Properties predicted by machine learning for possibly hypothetical materials (not first-principles results).

ML-DFT-r2SCAN predicts that FeVW6Se16 (Amm2) has a Poisson ratio of 0.23.